All results below come from a machine-learned surrogate that estimates what the named method would give; none is a calculation or measurement. Some random noise has been added.

When In(101) on ZnO(11-20) (wurtzite structure) with Ti at a coverage of 1.25 ML trapped beneath the film (remark: this method failed a lab check: a work of adhesion's change between two substrates) is treated with ML-r2SCAN+rVV10, the film-substrate work of separation (including relaxation, with the impurity remaining on the surface where it is more stable) is 1.18 J/m².
For the interfacial work of separation for a film of Y(0001) on HfO2(210) (polar orthorhombic hafnia structure) with H impurities at 3.5e14 cm⁻² at the interface (remark: this method failed a lab check: a work of adhesion's change between two substrates), the ML-r2SCAN+rVV10 value is 2.2 J/m2.
Q: What is the ML-r2SCAN work of separation after relaxation for the interface between Sn(100) and HfSi2(111) (C49 structure) containing Cl at 1/4 monolayer coverage (remark: not checked against measurements)? A: 0.5 J/m².
What does ML-r2SCAN give for the relaxed work of separation of Ir(001) on IrO2(101) (rutile structure) with 10.2 Mg atoms per square nanometre where the two meet (remark: not checked against measurements)? 1.8 J/m2.
For reference, the ML-r2SCAN+rVV10 work of separation after relaxation for the interface between Pd(001) and rutile-type RuO2(101) containing 1.0e15 atoms/cm² of C (remark: this method has passed no lab check, and failed one on pairs that react) is about 2.11 J/m2.
For the relaxed separation work (lower of the values for leaving the impurity on the film or on the substrate) of Mo(110) on Mo-ended cubic perovskite-type SrMoO3(001) with Zr at 9.6 atoms per nm² where the two meet (remark: this method has passed no lab check, and failed one on pairs that react), ML-r2SCAN+rVV10 yields about 3.51 J/m².
